amorphous Ge25As45Si15Te15 by ML-r2SCAN+D3 (remark: a learned potential made the glass) → formation energy 0.0 eV per atom
melt-quenched amorphous La16.2Ti9.7Si10.1O64 by ML-r²SCAN (remark: a learned potential made the glass) → formation energy -3.4 eV per atom
melt-quenched amorphous silicon-antimony-selenium (14 at.% Si, 24 at.% Sb and 62 at.% Se) by ML-r2SCAN+D3 (remark: a learned potential made the glass) → formation energy -0.3 eV per atom
melt-quenched amorphous Si30.6Ti4.2Mg3.4O39.6N22.3 by ML-r²SCAN (remark: a learned potential made the glass) → formation energy -2.2 eV per atom
melt-quenched amorphous silicon-arsenic-tellurium-selenium (12 at.% Si, 44 at.% As, 26 at.% Te and 18 at.% Se) by ML-r2SCAN+D3 (remark: a learned potential made the glass) → formation energy 0.0 eV per atom
amorphous Se51Si6Ga8Te35 by ML-r2SCAN+D3 (remark: a learned potential made the glass) → formation energy -0.1 eV per atom
melt-quenched amorphous silicon-arsenic-tellurium-sulfur (7 at.% Si, 32 at.% As, 45 at.% Te and 16 at.% S) by ML-r2SCAN+D3 (remark: a learned potential made the glass) → formation energy 0.0 eV per atom
melt-quenched amorphous germanium-tellurium-sulfur (22 at.% Ge, 9 at.% Te and 69 at.% S) by ML-r2SCAN+D3 (remark: a learned potential made the glass) → formation energy -0.1 eV per atom
amorphous Si47Ta37Mg16 oxynitride with 17% N by ML-r²SCAN (remark: a learned potential made the glass) → formation energy -2.6 eV per atom
melt-quenched amorphous Si19.9Mg17.2Ti2O60.9 by ML-r²SCAN (remark: a learned potential made the glass) → formation energy -2.9 eV per atom
melt-quenched amorphous Si17.3Mg13.3Al8.6O60.8 by ML-r²SCAN (remark: a learned potential made the glass) → formation energy -3.0 eV per atom
melt-quenched amorphous gallium-scandium-arsenic-tellurium (20 at.% Ga, 10 at.% Sc, 31 at.% As and 39 at.% Te) by ML-r2SCAN+D3 (remark: a learned potential made the glass) → formation energy -0.3 eV per atom